Surrogate-model predictions

Q: What does surrogate r2SCAN+rVV10 give for WN(10-10) covered by Ti5Si3(10-10)?
A: The interface separation energy is 4.1 J/m².

Q: What does surrogate r2SCAN+rVV10 give for Ba5Ta4O15(0001) covered by Ba3Nb2O8(0001)?
A: The interface separation energy is 1.61 J/m².

Q: What does surrogate r2SCAN+rVV10 give for P6/mmm YGa2(11-20) on Im-3m Ta(111)?
A: The interface separation energy is 3.27 J/m².

Task: estimate the surrogate r2SCAN+rVV10 result for LaN(100) covered by Pd7Se2(001) (remark: this method failed a lab check: work of separation).
Answer: interface separation energy 2.17 J/m²

Q: What does surrogate r2SCAN+rVV10 give for Fm-3m CeO2(111) on I4/mcm TlInSe2(211)?
A: The interface separation energy is 0.52 J/m².

Task: estimate the surrogate r2SCAN+rVV10 result for Si(111) covered by KMgF3(100).
Answer: interface separation energy 0.58 J/m²

Task: estimate the surrogate r2SCAN+rVV10 result for I4/mmm Pt2Si(112) on F-43m BeTe(110) (remark: this method failed a lab check: work of separation).
Answer: interface separation energy 1.36 J/m²

Q: What does surrogate r2SCAN+rVV10 give for SrN2O6(100) covered by SnO(001)?
A: The interface separation energy is 0.24 J/m².

Task: estimate the surrogate r2SCAN+rVV10 result for Ag2BaSnS4(001) covered by MnF2(100).
Answer: interface separation energy 0.47 J/m²

Task: estimate the surrogate r2SCAN+rVV10 result for SrHg(110) covered by Pd3Te2(010).
Answer: interface separation energy 1.86 J/m²

Q: What does surrogate r2SCAN+rVV10 give for Pm-3m NdHg(100) on P63/mmc AlTi4N3(0001)?
A: The interface separation energy is 3.02 J/m².

Task: estimate the surrogate r2SCAN+rVV10 result for In(110) covered by TiSi2(010) [Cmcm].
Answer: interface separation energy 1.86 J/m²